Values estimated by a neural network for known or invented materials (not calculations).

| crystal | space group | theory | result |
|---|---|---|---|
| Cl3Nb2O2 | C2/c | ML-r2SCAN and HSE06 | normal-incidence reflectivity from ε∞ 0.15 |
| Ir4Rh4TaV4W4 | C2/m | ML-DFT-r2SCAN | unscreened plasma energy (minimum over polarisation directions) 4.1 eV |
| LiO8P2Y | C2/c | ML-r2SCAN+U | density of states effective mass for electrons 7 m₀ |
| B16H16N4O | P-1 | ML-r2SCAN+rVV10 | density of states effective mass for electrons 7 m₀ |
| Pb7Pt3Te30Y35 | I4/m | ML-DFT-r2SCAN | bulk resistivity × electron mean free path 56 ×10⁻¹⁶ Ω m² |
| AsBePSr2 | Cmc21 | ML-r2SCAN+rVV10 | Young's modulus (Y) 81 GPa |
| W3Tc3MnP3 | P63mc | ML-DFT-r2SCAN | abs((N_↑ − N_↓)/(N_↑ + N_↓)) at EF 0 % |
| Cl7Hg2Rb3 | I4/mmm | ML-DFT-r2SCAN | r2SCAN band gap before spin-orbit correction 0.9 eV |
| Ag2Sc8Zn | P2/m | ML-DFT-r2SCAN | bulk-to-shear modulus ratio 2.0 |
| BrClO2Rb6 | Cmmm | ML-DFT-r2SCAN | r2SCAN band gap before spin-orbit correction 1.0 eV |
| Sc(0001)/Ti-ended Ti5Si3(0001) | - | ML-r2SCAN+rVV10 | interfacial distance 1.7 Å |
| Sc3Ni8Cu | R3m | ML-DFT-r2SCAN | universal anisotropy index A^U 0.17 |
| S8Sb4Si | F-43m | ML-r2SCAN+rVV10 shifted to the HSE06 gap | zero-frequency electronic refractive index 3.1 |
| Cs3F30K2Po3W2 | R-3m | ML-DFT-r2SCAN | density of states effective mass for electrons 10 m₀ |
| Ba2CuGaS4 | P21/m | ML-DFT-r2SCAN | polaron-renormalised hole mass 2.1 m₀ |
| Al12Si7Ti2 | P-3 | ML-DFT-r2SCAN | absorptive part of the interband relative permittivity at 2 eV 36 |